These calculated values have been blurred a little, so none is exact

At the approximate HSE06 level, a Ti_Hf substitution paired with a Hf vacancy in monoclinic HfO2 (remark: the host may rearrange around Ti_Hf–v_Hf(0); Ti_Hf–v_Hf can rearrange into a lower defect; the host may rearrange around v_Hf(0)) shows a E_B (neutral) of -0.07 eV.

At the approximate HSE06 level, Be on In's site next to Mg on In's site in zinc-blende InP shows an energy gain upon Be_In(-1) + Mg_In(-1) → Be_In–Mg_In(-2) of -0.51 eV.

At the approximate HSE06 level, F on O's site next to a vacancy of O in α-Al2O3 shows a binding energy (positive if they attract) (F_O(+1) + v_O(+2) → F_O–v_O(+3)) of -0.77 eV.

According to approximate HSE06, a F atom at an interstitial site beside F substituting for N in wurtzite GaN (remark: F_i can rearrange into a lower defect) has a stabilization energy of the pair in F_N(+2) + F_i(-1) → F_N–F_i(+1) of 2.94 eV.

At the approximate HSE06 level, a complex of Cl replacing an O atom and Fe on the Ga site in β-Ga2O3 shows a binding energy with the Fermi level at the conduction band's bottom of 1.09 eV.

At the approximate HSE06 level, substitutional Sc on the Mg site with Ti on the Mg sublattice as its nearest neighbour in MgO (space group Fm-3m) shows a binding energy of the neutral pair of 0.62 eV.

According to approximate HSE06, nitrogen replacing an oxygen atom beside substitutional carbon on the oxygen sublattice in Hf0.5Zr0.5O2 in hafnia's polar orthorhombic form, with Hf and Zr in alternate (001) planes (remark: the host may rearrange around C_O–N_O(+7); C_O–N_O(+7) may not be converged; the host may rearrange around C_O(+6); C_O(+6) may not be converged; a level of C_O–N_O may be missing) has a fixed-charge binding energy (q = +7) of 0.39 eV.

According to approximate HSE06, the Sn-on-Ge substitution next to one F atom in an interstitial position in germanium has a pair binding energy at total charge -1 of 0.43 eV.